Estimates, from a fitted model

# ML-estimated E_g [eV]; ML-estimated formation enthalpy per atom [eV/atom]; ML-estimated volume per atom V₀ [Å³/atom]
In2O2.9S0.1 = 3.28, -1.9, 13.1
GaAs0.86P0.14 = 1.57, -0.44, 22
InAg1.4Cu0.35Sb5.75Se11 = 0.89, -0.27, 26
CsSmZnTe2.91Se0.09 = 1.71, -1.3, 36
NaGaBr4 = 4.62, -1.3, 32
NaNdAg2O3 = 2.53, -1.8, 16.0
Lu0.8Tb0.2VO4 = 3.64, -3.1, 13.1
Ge0.04TePb0.96 = 0.30, -0.35, 33
Ga2CuF8 = 4.31, -2.6, 12.0
AlV2Bi0.94Ru0.06O8 = 2.29, -2.4, 12.9
CsScS2 = 3.18, -2.0, 26
Sr1.85Ca0.15ZnN2 = 1.59, -0.68, 19.0
In0.04Tb0.96VO4 = 3.54, -3.2, 13.6
Mn0.8Zn0.2GeN2 = 2.69, -0.40, 12.1
Na15P4S16Cl3 = 3.65, -1.2, 22
RbErZn0.7Hg0.3Se3 [Cmcm, #63] = 2.40, -1.5, 28
Ge0.31RuSi0.69 = 0.24, -0.57, 13.2
YGe3N5 = 3.18, -0.62, 12.7
K2Ba2Te3 = 2.76, -1.7, 42
DyCd3Sb3 = 0.27, -0.40, 29
Ga3CuSb2Se2 = 0.87, -0.38, 25
CsSi3IBr12 = 4.30, -1.1, 36
Sr2SmInSe5 = 2.28, -1.8, 28
CsSnCl1.2Br1.8 = 2.15, -1.5, 37
NaH6CN2Cl0.85Br0.15O2 = 5.90, -0.9, 11.3
Sr2LaAlS5 = 3.51, -2.2, 24
Rb2Te0.95Sn0.05Br6 [P2_1/c, #14] = 2.04, -1.2, 35
LaAl0.75Lu0.25O3 = 6.03, -3.7, 12.0
Li2Zn(SeO3)2 = 5.02, -1.5, 12.8
Sr0.95Nb2Sn0.05O6 = 3.37, -3.0, 13.1
K2Zn2Se3 = 2.94, -1.1, 27
SrPr2ZnO5 = 4.43, -3.2, 14.2